Neural-network predictions for possibly hypothetical materials

ML-r2SCAN run on amorphous SiO2/HfO2 with an oxide layer of 50% Lu and 50% Th (remark: a learned potential made the glass; this method failed a lab check; the HfO2 is largely crystalline) finished: threshold voltage shift ΔVth = -0.285 V
ML-r2SCAN run on a-SiO2/a-HfO2 (Ge oxide layer, 3.6×10¹⁴ cations cm⁻²) (remark: a learned potential made the glass; this method failed a lab check; the HfO2 is largely crystalline) finished: threshold voltage shift ΔVth = -0.060 V
ML-r2SCAN run on (Ca,Sm)Ox-inserted amorphous SiO2/HfO2 (inserted cations: 75% Ca, 25% Sm) (remark: a learned potential made the glass; this method failed a lab check; the HfO2 is largely crystalline) finished: threshold voltage shift ΔVth = -0.793 V
ML-r2SCAN run on (V,Zr)Ox-inserted amorphous SiO2/HfO2 (inserted cations: 75% V, 25% Zr) (remark: a learned potential made the glass; this method failed a lab check; the HfO2 is largely crystalline) finished: threshold voltage shift ΔVth = -0.192 V
ML-r2SCAN run on (Al,Mo)Ox-inserted amorphous SiO2/HfO2 (inserted cations: 75% Al, 25% Mo) (remark: a learned potential made the glass; this method failed a lab check; the HfO2 is largely crystalline) finished: threshold voltage shift ΔVth = 0.130 V
ML-r2SCAN run on a-SiO2/a-HfO2 (Tb oxide layer, 3.6×10¹⁴ cations cm⁻²) (remark: a learned potential made the glass; this method failed a lab check; the HfO2 is largely crystalline) finished: threshold voltage shift ΔVth = -0.410 V
ML-r2SCAN run on (Y,Al)Ox-inserted amorphous SiO2/HfO2 (inserted cations: 75% Y, 25% Al) (remark: a learned potential made the glass; this method failed a lab check; the HfO2 is largely crystalline) finished: threshold voltage shift ΔVth = -0.288 V
ML-r2SCAN run on amorphous SiO2/HfO2 with an oxide layer of 75% Ti and 25% Ga (remark: a learned potential made the glass; this method failed a lab check; the HfO2 is largely crystalline) finished: threshold voltage shift ΔVth = -0.010 V
ML-r2SCAN run on a-SiO2/a-HfO2 interface with Tc–Pa oxide interlayer (cation ratio 50:50, total cation dose 3.6×10¹⁴ cm⁻²) (remark: a learned potential made the glass; this method failed a lab check; the HfO2 is largely crystalline) finished: threshold voltage shift ΔVth = -0.269 V
ML-r2SCAN run on a-SiO2/a-HfO2 interface with Al–Sm oxide interlayer (cation ratio 50:50, total cation dose 3.6×10¹⁴ cm⁻²) (remark: a learned potential made the glass; this method failed a lab check; the HfO2 is largely crystalline) finished: threshold voltage shift ΔVth = -0.253 V
ML-r2SCAN run on (Na,Nb)Ox-inserted amorphous SiO2/HfO2 (inserted cations: 50% Na, 50% Nb) (remark: a learned potential made the glass; this method failed a lab check; the HfO2 is largely crystalline) finished: threshold voltage shift ΔVth = -1.029 V
ML-r2SCAN run on a-SiO2/a-HfO2 (U oxide layer, 3.6×10¹⁴ cations cm⁻²) (remark: a learned potential made the glass; this method failed a lab check; the HfO2 is largely crystalline) finished: threshold voltage shift ΔVth = -0.257 V
ML-r2SCAN run on (Y,Ti)Ox-inserted amorphous SiO2/HfO2 (inserted cations: 75% Y, 25% Ti) (remark: a learned potential made the glass; this method failed a lab check; the HfO2 is largely crystalline) finished: threshold voltage shift ΔVth = -0.276 V
ML-r2SCAN run on (W,Ba)Ox-inserted amorphous SiO2/HfO2 (inserted cations: 75% W, 25% Ba) (remark: a learned potential made the glass; this method failed a lab check; the HfO2 is largely crystalline) finished: threshold voltage shift ΔVth = -0.631 V
ML-r2SCAN run on (Pb,Tl)Ox-inserted amorphous SiO2/HfO2 (inserted cations: 75% Pb, 25% Tl) (remark: a learned potential made the glass; this method failed a lab check; the HfO2 is largely crystalline) finished: threshold voltage shift ΔVth = -0.959 V
ML-r2SCAN run on amorphous SiO2/HfO2 with an oxide layer of 75% Ra and 25% Y (remark: a learned potential made the glass; this method failed a lab check; the HfO2 is largely crystalline) finished: threshold voltage shift ΔVth = -0.968 V